Estimates, from a fitted model

Table. ML-estimated Debye temperature θ_D [K].
I2O6Pb 199
Co22.62Sn0.38B6 458
Sr0.9Eu0.1FeP2 360
Al2 N1 W3 354
Ca1 P3 Pt1 350
I1 Nb1 Ta1 Ti1 219
Au2 Si2 Y1 282
EuV0.08Ti1.92As2 270
Ca1 Cu1 Gd1 Te3 189
Os2 Pd2 S7 242
Co8 Ta1 Zr3 357
RhAs2.5P2.5 429
Pr6CoRe9B19 424
Hf2SN2 (Cmc21) 400
Nd1 O1 S1 346
Dy1 Pd1 Zn1 222
Ba1 Ni1 P1 (P213, #198) 270
Mn2 N4 S1 381
S3 Sb4 Te3 180
Cr4Fe 554
CaZnAsI 213
Zn1.06Cu2.07Si0.1Ge0.215As0.645Se4 (I-4, #82) 250
As1 Ni1 Sc1 (Pnma, #62) 423
La1 Os4 Si12 495